Task: estimate the ML-r2SCAN+rVV10 result for the orthorhombic AlInN2(100) [wurtzite (11-20)]/cubic Mo3Ge(110) interface (remark: this method failed a lab check).
Answer: work of separation 3.68 J/m²

Task: estimate the ML-r2SCAN+rVV10 result for the cubic NaBr(100)/hexagonal CuAlO2(10-10) interface (remark: this method failed a lab check).
Answer: work of separation 0.33 J/m²

Task: estimate the ML-r2SCAN+rVV10 result for the hexagonal MoS2(0001)/cubic Lu2O3(110) interface (remark: this method failed a lab check).
Answer: work of separation 0.50 J/m²

Q: What does ML-r2SCAN+rVV10 give for the tetragonal BaNb4O6(001)/cubic Ag2O(110) interface (remark: this method failed a lab check)?
A: The work of separation is 2.20 J/m².

Task: estimate the ML-r2SCAN+rVV10 result for the defect chalcopyrite ZnAl2Se4(001)/tetragonal InGaAs2(100) [zincblende (110)] interface (remark: this method failed a lab check).
Answer: work of separation 0.64 J/m²

Q: What does ML-r2SCAN+rVV10 give for the orthorhombic GeSe(001)/tetragonal ZnSnP2(100) interface (remark: this method failed a lab check)?
A: The work of separation is 0.57 J/m².

Task: estimate the ML-r2SCAN+rVV10 result for the cubic SrTiO3(110)/cubic KCl(100) interface (remark: this method failed a lab check).
Answer: work of separation 0.39 J/m²

Q: What does ML-r2SCAN+rVV10 give for the stannite Cu2CdSnTe4(101)/tetragonal Ba3In2O6(001) interface (remark: this method failed a lab check)?
A: The work of separation is 0.59 J/m².

Task: estimate the ML-r2SCAN+rVV10 result for I41/amd YVO4(110) on P63/mmc SrAgP(0001) (remark: this method failed a lab check).
Answer: work of separation 0.86 J/m²

Q: What does ML-r2SCAN+rVV10 give for the rock-salt TbTe(100)/rock-salt KH(100) interface (remark: this method failed a lab check)?
A: The work of separation is 0.37 J/m².

Task: estimate the ML-r2SCAN+rVV10 result for P-3m1 Pr2O3(0001) on Fd-3m LiZn(110) (remark: this method failed a lab check).
Answer: work of separation 1.18 J/m²

Task: estimate the ML-r2SCAN+rVV10 result for the cubic KBr(100)/orthorhombic GeF2(011) interface (remark: this method failed a lab check).
Answer: work of separation 0.26 J/m²

Task: estimate the ML-r2SCAN+rVV10 result for the rhombohedral HgIn(11-20)/hexagonal NaO(10-10) interface (remark: this method failed a lab check).
Answer: work of separation 1.05 J/m²

Q: What does ML-r2SCAN+rVV10 give for I4/mmm In(001) on P-421m BaSe3(001) (remark: this method failed a lab check)?
A: The work of separation is 0.82 J/m².

Task: estimate the ML-r2SCAN+rVV10 result for the trigonal CuScS2(11-20)/cubic AlP(111)B interface, lattice match 2 (remark: this method failed a lab check).
Answer: work of separation 1.16 J/m²

Q: What does ML-r2SCAN+rVV10 give for Fm-3m TaC(100) on Pnnm Zr2Se(110), fit 3 (remark: this method failed a lab check)?
A: The work of separation is 2.86 J/m².